Properties predicted by machine learning for materials that may not exist (not calculations)

crystal, symmetry, system, method, IP [eV]
BaZn(CO3)2, R-3, (10-14) surface, ML-r2SCAN, 6.0
SiO(SO3), Pnma, (100) surface, ML-r2SCAN, 8.3
Y2PbTe4, No. 122, (100) face, ML-r²SCAN+rVV10, 5.1
Mo2GaKO8, No. 164, (0001) face, ML-r²SCAN+rVV10, 6.8